Properties predicted by machine learning for real and hypothetical materials (not first-principles results).

We ran ML-DFT-r2SCAN on Y3NiGa (P63/mmc) and found that its bulk modulus B<sub>0</sub> is 62 GPa.

When C4H8Br4Si (P-421c) is calculated with ML-r2SCAN and r2SCAN+rVV10, the total (electronic + ionic) dielectric constant is 3.7.

We ran ML-DFT-r2SCAN on a (100)-oriented monoclinic MnC6P2H18I4 surface (P21/c) and found that its γ<sub>surf</sub> is 0.1 J m⁻².

When a-Ge<sub>0.63</sub>W<sub>0.37</sub>O<sub>x</sub> is calculated with ML-r2SCAN+rVV10 (remark: a learned potential made the glass), the energy of formation from the elements is -1.9 eV/atom.